Estimated by a model fitted to DFT

3C-SiC (F4̄3m), W–Na defect pair (W_C–Naᵢ) | ML-DFT-HSE06 | binding energy (positive if they attract) (W_C(+1) + Na_i(+1) + 2 e⁻ → W_C–Na_i(0)) 0.24 eV
2H-MoS₂ (P6₃/mmc), C–Ga defect pair (C_Mo–Ga_Mo) | ML-estimated DFT-HSE06 | binding energy (positive if they attract) (between neutral defects) 0.7 eV
rhombohedral LaAlO₃, P–K defect pair (P_O–Kᵢ) | surrogate DFT-HSE06 | binding energy (positive if they attract) (P_O(+3) + K_i(+1) → P_O–K_i(+4)) -0.11 eV
β-Ga₂O₃, Nb–Na defect pair (Nb_Ga–Naᵢ) | ML-predicted DFT-HSE06 | binding energy (positive if they attract) (Nb_Ga(+2) + Na_i(+1) → Nb_Ga–Na_i(+3)) -0.66 eV
wurtzite AlN (P6₃mc), Ba–S defect pair (Ba_Al–S_N) | ML-DFT-HSE06 | binding energy (positive if they attract) (Ba_Al(-1) + S_N(+1) → Ba_Al–S_N(0)) 0.72 eV
α-Al2O3 (R-3c), Be on Al's site next to C on O's site | estimated DFT-HSE06 (remark: shallow levels aren't counted) | transition level above valence band (-1/-2) 4.69 eV
zinc-blende GaAs, Ni–O defect pair (Niᵢ–Oᵢ) | surrogate DFT-HSE06 | binding energy (positive if they attract) (Ni_i(0) + O_i(0) → Ni_i–O_i(0)) 0.33 eV
argutite (GeO₂), Se–Cu defect pair (Se_O–Cuᵢ) | estimated DFT-HSE06 (remark: shallow levels aren't counted) | transition level below conduction band (+2/+1) 1.93 eV